Sc<sub>3</sub>AlN in R-3c | ML-r2SCAN meta-GGA | reflectance (633 nm): 50 %
FeRh<sub>2</sub>In<sub>3</sub> in P4/mmm | ML-r2SCAN meta-GGA | reflectance (633 nm): 53 %
Hf2Rh5As2 in Pbam | ML-r2SCAN meta-GGA | reflectance (633 nm): 54 %
CsIn<sub>2</sub>Ni<sub>15</sub>Rh<sub>6</sub> in R3m | ML-r2SCAN meta-GGA | reflectance (633 nm): 64 %
SrZnAgAs<sub>2</sub> in P4/nmm | ML-r2SCAN meta-GGA | reflectance (633 nm): 29 %
PdZnAu in Amm2 | ML-r2SCAN meta-GGA | reflectance (633 nm): 63 %
Ni<sub>3</sub>Be<sub>2</sub>Si<sub>2</sub> in R-3m | ML-r2SCAN meta-GGA | reflectance (633 nm): 48 %
Sc<sub>2</sub>Ni<sub>3</sub>AuSb<sub>4</sub> in P-4m2 | ML-r2SCAN meta-GGA | reflectance (633 nm): 55 %
Y<sub>16</sub>Si<sub>31</sub>P in Fmm2 | ML-r2SCAN meta-GGA | reflectance (633 nm): 57 %
ZrNb<sub>3</sub>Au<sub>4</sub> in Pmmm | ML-r2SCAN meta-GGA | reflectance (633 nm): 60 %
SrZr<sub>2</sub>YRh in Pm | ML-r2SCAN meta-GGA | reflectance (633 nm): 52 %
Ca<sub>8</sub>In<sub>2</sub>Ag<sub>4</sub>Pd<sub>3</sub>Au<sub>6</sub> in P3m1 | ML-r2SCAN meta-GGA | reflectance (633 nm): 67 %
Sr<sub>2</sub>CoNi<sub>5</sub>Ge<sub>3</sub>Pd<sub>6</sub>Rh in Cm | ML-r2SCAN meta-GGA | reflectance (633 nm): 59 %
CaPdZnAl in R3m | ML-r2SCAN meta-GGA | reflectance (633 nm): 72 %
AgIn<sub>6</sub>Ta in P-1 | ML-r2SCAN meta-GGA | reflectance (633 nm): 69 %
Bi<sub>3</sub>Mo<sub>2</sub> in P4/mmm | ML-r2SCAN meta-GGA | reflectance (633 nm): 56 %
Sr<sub>6</sub>Sc<sub>12</sub>Sb<sub>9</sub>Ir<sub>2</sub>O<sub>12</sub> in Imm2 | ML-r2SCAN+rVV10 | reflectance (633 nm): 31 %
ordered Mg<sub>0.8</sub>Zn<sub>0.2</sub>Cu in P4/mmm | ML-r2SCAN meta-GGA | reflectance (633 nm): 71 %
Li2InGaRe2C6 in Cm | ML-r2SCAN meta-GGA | reflectance (633 nm): 36 %
LaMgGa<sub>4</sub> in P6/mmm | ML-r2SCAN meta-GGA | reflectance (633 nm): 65 %
Fr<sub>3</sub>Ag<sub>2</sub>PbBr<sub>9</sub> in P-3m1 | ML-r2SCAN+rVV10 | reflectance (633 nm): 9 %
YZnGa<sub>2</sub> in Cmcm | ML-r2SCAN meta-GGA | reflectance (633 nm): 57 %
Si2CuGa3 in Fmmm | ML-r2SCAN meta-GGA | reflectance (633 nm): 66 %
Zr5Ru6Zn in Immm | ML-r2SCAN meta-GGA | reflectance (633 nm): 51 %